Rough figures, taken from calculations and perturbed at random

[approximate HSE06] HfZrO4 (space group Pc), vacancy of Zr next to interstitial H, an ordered alloy (remark: the host may rearrange around v_Zr–H_i(0)): transition level above valence band (0/-1) = 1.87 eV
[approximate HSE06] 4H-SiC (space group P63mc), first-neighbour pair formed by Cl occupying one C site and a single F interstitial: 0/-1 thermodynamic level (from VBM) = 3.01 eV
[approximate HSE06] polar orthorhombic HfO2, vacancy on the O sublattice and a single Sc atom replacing Hf side by side: -1/-3 level relative to the VBM = 5.59 eV
[approximate r2SCAN] GaP (space group F-43m), La_Ga bound to a nearest-neighbour Ga vacancy carrying total charge -3, zinc-blende (remark: The r2SCAN search in 216 sites also met a path whose top is at only about 2.2 eV): migration energy (in all three dimensions) = 2.39 eV